Machine-learning estimates, not calculations

surrogate HSE06 run on corundum (Al₂O₃), yttrium-boron pair (Y(Al)–B(Al)) finished: complex binding energy for B(Al)′′ + Y(Al)× + 2 e⁻ → (B(Al)-Y(Al))′′′′ (positive means attraction) = 1.12 eV
ML-HSE06 run on hexagonal La2O3 (P-3m1), Fe on La's site next to interstitial H finished: complex binding energy for Fe(La)• + Hᵢ• → (Fe(La)-Hᵢ)•• (positive means attraction) = 0.44 eV
estimated HSE06 run on wurtzite GaN (P6₃mc, #186), copper-titanium pair (Cuᵢ–Ti(Ga)) finished: complex binding energy for Ti(Ga)× + Cuᵢ• + e⁻ → (Ti(Ga)-Cuᵢ)× (positive means attraction) = 0.9 eV
ML-HSE06 run on bixbyite In₂O₃, niobium-gallium pair (Nb(In)–Ga(In)) finished: complex binding energy for EF = Ev + Eg/2 (positive means attraction) = 0.12 eV
surrogate HSE06 run on monoclinic ZrO₂ (P2₁/c, #14), vacancy-tin pair (V(O)–Sn(Zr)) finished: complex binding energy for Fermi level at the host's own trapped hole's level (positive means attraction) = 0.27 eV
ML-predicted HSE06 run on 2H-WSe₂, hydrogen-hafnium pair (Hᵢ–Hf(W)) finished: complex binding energy for Hf(W)′ + Hᵢ• → (Hf(W)-Hᵢ)× (positive means attraction) = 0.73 eV
ML-predicted HSE06 run on diamond cubic Si (Fd3̄m, #227), palladium-germanium pair (Pd(Si)–Ge(Si)) finished: complex binding energy for Ge(Si)× + Pd(Si)•• → (Ge(Si)-Pd(Si))•• (positive means attraction) = 0.04 eV
surrogate HSE06 run on β-Ga₂O₃, yttrium-indium pair (Y(Ga)–In(Ga)) finished: complex binding energy for neutral pair from neutral constituents (positive means attraction) = -0.02 eV
surrogate HSE06 run on zinc-blende InP (F-43m), Ga on P's site next to interstitial Ni finished: complex binding energy for Ga(P)′′ + Niᵢ× → (Ga(P)-Niᵢ)′′ (positive means attraction) = 0.39 eV
ML-predicted HSE06 run on monoclinic HfO₂, nitrogen-silicon pair (Nᵢ–Si(O)) finished: complex binding energy for Si(O)× + Nᵢ′ → (Si(O)-Nᵢ)′ (positive means attraction) = 2.55 eV
estimated HSE06 run on zinc-blende ZnS (F-43m), Sc on Zn's site next to interstitial vanadium (V, which isn't a vacancy) finished: complex binding energy for Sc(Zn)× + vanadiumᵢ× → (Sc(Zn)-vanadiumᵢ)× (positive means attraction) = 1.14 eV
estimated HSE06 run on ZB GaAs, fluorine-scandium pair (Fᵢ–Sc(Ga)) finished: complex binding energy for Sc(Ga)× + Fᵢ′ → (Sc(Ga)-Fᵢ)′ (positive means attraction) = 0.39 eV
estimated HSE06 run on rutile SnO₂, interstitial vanadium atom complexed with a calcium dopant on a tin site finished: complex binding energy for EF = Ev + Eg/2 (positive means attraction) = 3.39 eV
estimated HSE06 run on MgO (Fm-3m), Na on Mg's site next to interstitial Co finished: complex binding energy for Na(Mg)′ + Coᵢ•• → (Na(Mg)-Coᵢ)• (positive means attraction) = 1.09 eV
surrogate HSE06 run on beta-Si₃N₄, sulfur-oxygen pair (S(N)–O(N)) finished: complex binding energy for neutral pair from neutral constituents (positive means attraction) = 2.18 eV
surrogate HSE06 run on wurtzite AlN, sodium-vacancy pair (Naᵢ–V(Al)) finished: complex binding energy for V(Al)′′ + Naᵢ• → (V(Al)-Naᵢ)′ (positive means attraction) = 3.04 eV